Surrogate-model predictions

Compound & Method & Remark & Work of separation [J/m²] \\
\hline
P31c Si3N4(10-10) on P-4m2 InGaP2(112) [zincblende (110)] & ML-r²SCAN+rVV10 & - & 1.67 \\
CuZn(110)–ruthenium diboride-structured OsB₂(110) interface & ML-r²SCAN+rVV10 & this method has passed no lab check, and failed one on pairs that react & 3.02 \\
P63/mmc Ti3AlC2(0001) on I4/mmm Y2BiO2(001) & ML-r²SCAN+rVV10 & - & 3.34 \\
B₆As(0001) with a TbTe(100) overlayer & ML-r²SCAN+rVV10 & this method failed a lab check: work of separation & 1.65 \\
I4/mmm Mn2Au(001) on Cmcm La3TaO7(100) & ML-r²SCAN+rVV10 & this method failed a lab check: work of separation & 1.33 \\
CuAu(001) with a HfN(100) overlayer & ML-r²SCAN+rVV10 & - & 2.64 \\
P-3m1 Nd2O2Se(0001) on P63/mmc MnTe(10-10) & ML-r²SCAN+rVV10 & - & 0.56 \\
SrGa₄(101) with an YCu₅(112̄1) overlayer & ML-r²SCAN+rVV10 & - & 2.62 \\
BiInO₃(010) with a CsICl₂(011̄2) overlayer & ML-r²SCAN+rVV10 & - & 0.49 \\
Re(0001)–zircon-structured ZrSiO₄(101) interface & ML-r²SCAN+rVV10 & this method failed a lab check: a work of adhesion's change between two substrates & 1.26 \\
Ta₂Ni(101) with a TaB₂(0001) overlayer & ML-r²SCAN+rVV10 & - & 5.11 \\
LaMg₃(110) with a Nb₃Si₂(100) overlayer & ML-r²SCAN+rVV10 & - & 2.55 \\
Sr(001)–C40-structured TaSi₂(112̄1) interface & ML-r²SCAN+rVV10 & this method has passed no lab check, and failed one on pairs that react & 1.6 \\
Cu₃Al(100) with an ErMg(110) overlayer & ML-r²SCAN+rVV10 & - & 2.78 \\
Sr₂GeSe₄(010) with a rhombohedral Ga₂O₃(011̄2) overlayer & ML-r²SCAN+rVV10 & - & 0.84 \\
Fm-3m LaH2(111) on Pm-3m Ni3Si(110) & ML-r²SCAN+rVV10 & - & 3.09 \\